These calculated values have been blurred a little, so none is exact

approximate DFT (r2SCAN) gives V(Hf)-mediated W(Hf) diffusion in HfO2 (P21/c, No. 14) (monoclinic, q=-2) (remark: The r2SCAN search in the smaller supercell gave a path whose top lies 0.2 eV above this path's highest saddle in that same cell) a migration barrier along [0 0 1] of 3.25 eV. approximate hybrid DFT (HSE06) gives Al migration by the vacancy mechanism in Si (Fd-3m) (diamond-cubic, on Si's site, paired with a vacancy of Si, charge 0, unpaired electrons: 1) a barrier to long-range migration in three dimensions of 2.28 eV. approximate DFT (r2SCAN) gives V(Be)-mediated Ni(Be) diffusion in BeO (P63mc, No. 186) (wurtzite, q=-2, unpaired electrons: 2) a migration barrier in the (0 0 1) plane of 1.94 eV. approximate DFT (r2SCAN) predicts that diffusion of interstitial As in MgO (Fm-3m, No. 225) (rock-salt, q=-1) has a barrier to long-range migration in three dimensions of 1.34 eV. approximate DFT (r2SCAN) predicts that diffusion of interstitial Ti in BN (P63/mmc, No. 194) (hexagonal, q=+2, unpaired electrons: 2) has a migration barrier in the (0 0 1) plane of 0.81 eV. approximate DFT (r2SCAN) gives H migration by the interstitial mechanism in In2O3 (Ia-3) (bixbyite, charge +1) a barrier to long-range migration in three dimensions of 0.99 eV. approximate DFT (r2SCAN) gives diffusion of interstitial Mn in GaSb (F-43m, No. 216) (zinc-blende, q=+1, unpaired electrons: 4) a barrier to long-range migration in three dimensions of 0.45 eV.